Machine-learning estimates, not calculations

ML-HSE predicts that P on O's site next to interstitial Cr in ZrSiO4 (space group I41/amd) has a binding energy (positive if they attract) (P_O(-1) + Cr_i(+1) → P_O–Cr_i(0)) of 1.32 eV.

ML-HSE predicts that the fluorine-arsenic pair (F(C)–As(C)) in 4H-SiC has a binding energy (positive if they attract) (Fermi level at mid-gap) of 0.61 eV.

estimated HSE gives Be on Al's site next to interstitial F in alpha-Al2O3 (space group R-3c) a binding energy (positive if they attract) (Be_Al(0) + F_i(0) → Be_Al–F_i(0)) of 1.38 eV.

surrogate HSE gives the oxygen-lutetium pair (O(i)–Lu(Hf)) in monoclinic HfO2 a binding energy (positive if they attract) (Fermi level at the conduction band's bottom) of -0.13 eV.

surrogate HSE gives the phosphorus-carbon pair (P(Ca)–C(F)) in cubic CaF2 (space group Fm-3m) a binding energy (positive if they attract) (between neutral defects) of 5.4 eV.

ML-HSE predicts that the sodium-magnesium pair (Na(i)–Mg(Si)) in low quartz (SiO2) has a binding energy (positive if they attract) (Mg_Si(+1) + Na_i(+1) → Mg_Si–Na_i(+2)) of 0.1 eV.

ML-predicted HSE gives the yttrium-sulfur pair (Y(Si)–S(N)) in β-Si3N4 a binding energy (positive if they attract) (Fermi level at mid-gap) of 0.93 eV.

estimated HSE gives the zinc-rhenium pair (Zn(In)–Re(In)) in cubic In2O3 a binding energy (positive if they attract) (between neutral defects) of 2.46 eV.

ML-estimated HSE predicts that a substitutional vanadium impurity complexed with a substitutional titanium impurity in Si has a binding energy (positive if they attract) (between neutral defects) of 0.39 eV.

surrogate HSE predicts that the nitrogen-phosphorus pair (N(i)–P(Ga)) in GaN has a binding energy (positive if they attract) (P_Ga(+2) + N_i(0) → P_Ga–N_i(+2)) of 0.81 eV.

ML-predicted HSE gives Be on W's site next to W on Se's site in 2H-WSe2 (space group P63/mmc) a binding energy (positive if they attract) (Be_W(-4) + W_Se(0) → Be_W–W_Se(-4)) of 0.24 eV.

ML-predicted HSE gives vanadium in an interstitial position complexed with cobalt in an interstitial position in β-Ga2O3 (space group C2/m) a binding energy (positive if they attract) (Fermi level at mid-gap) of -1.07 eV.

estimated HSE gives the potassium-barium pair (K(Al)–Ba(Al)) in AlN a binding energy (positive if they attract) (Fermi level at mid-gap) of -0.37 eV.

ML-predicted HSE predicts that the yttrium-copper pair (Y(Ga)–Cu(Ga)) in GaAs has a binding energy (positive if they attract) (Cu_Ga(-2) + Y_Ga(0) → Cu_Ga–Y_Ga(-2)) of 0.08 eV.

ML-estimated HSE predicts that the titanium-chlorine pair (Ti(Sc)–Cl(O)) in C-type Sc2O3 has a binding energy (positive if they attract) (Cl_O(+1) + Ti_Sc(0) → Cl_O–Ti_Sc(+1)) of 0.51 eV.

ML-HSE predicts that the vacancy-titanium pair (v(O)–Ti(Y)) in cubic Y2O3 has a binding energy (positive if they attract) (Ti_Y(-1) + v_O(-1) → Ti_Y–v_O(-2)) of 0.32 eV.

ML-predicted HSE gives the iron-lanthanum pair (Fe(i)–La(Be)) in wurtzite BeO (space group P6_3mc) a binding energy (positive if they attract) (Fermi level at mid-gap) of -0.39 eV.

ML-predicted HSE gives the hafnium-carbon pair (Hf(B)–C(N)) in h-BN a binding energy (positive if they attract) (C_N(0) + Hf_B(+1) → C_N–Hf_B(+1)) of 0.13 eV.

estimated HSE gives the scandium-magnesium pair (Sc(Sn)–Mg(Sn)) in rutile SnO2 (space group P4_2/mnm) a binding energy (positive if they attract) (Mg_Sn(-2) + Sc_Sn(-1) → Mg_Sn–Sc_Sn(-3)) of -0.77 eV.

ML-HSE gives C on O's site next to Re on Zr's site in monoclinic ZrO2 (space group P21/c) a binding energy (positive if they attract) (between neutral defects) of 3.26 eV.

ML-HSE predicts that Ga on Zr's site next to Ta on Zr's site in HfZrO4 (space group Pc) (an ordered alloy) has a binding energy (positive if they attract) (Ga_Zr(0) + Ta_Zr(+1) → Ga_Zr–Ta_Zr(+1)) of 0.18 eV.

estimated HSE gives the silicon-scandium pair (Si(Zn)–Sc(Zn)) in ZnO a binding energy (positive if they attract) (between neutral defects) of -0.92 eV.

ML-HSE predicts that the lithium-beryllium pair (Li(Mg)–Be(Mg)) in MgO has a binding energy (positive if they attract) (Be_Mg(0) + Li_Mg(-1) → Be_Mg–Li_Mg(-1)) of 0.24 eV.

ML-predicted HSE gives the phosphorus-gallium pair (P(S)–Ga(W)) in 2H-WS2 (space group P6_3/mmc) a binding energy (positive if they attract) (Ga_W(-1) + P_S(-1) → Ga_W–P_S(-2)) of -0.22 eV.